Estimates, from a fitted model

Columns: ML-estimated formation energy [eV atom⁻¹]; ML-estimated Young's modulus [GPa]; ML-estimated hardness [GPa]
Dy5O3 (P63/mcm), -2.37, 130, 5.7
Nb2Ge, -0.47, 260, 10
Co2S3, -0.53, 150, 6.7
TlCl3, -0.82, 16, 0.46
orthorhombic FePrS3 (Pnma), -1.51, 90, 3.1
Nd2ZnO4, -3.17, 150, 6.8
EuSi, -0.72, 90, 3.9
monoclinic SbBrF6 (P21), -1.82, 19, 1.4
Nd0.6Y0.4CoO2.985, -2.60, 230, 13
Mg24La5, -0.11, 50, 1.7
cubic Cr2Zr4N (Fd-3m), -0.62, 170, 7.8
CuSb3Br11, -0.60, 17, 0.78
LaBaF5, -4.31, 79, 2.4
InTeCl, -0.80, 26, 0.9
Ba3Be2O5, -3.03, 100, 5.7
Cu4P2I3, -0.22, 44, 2.3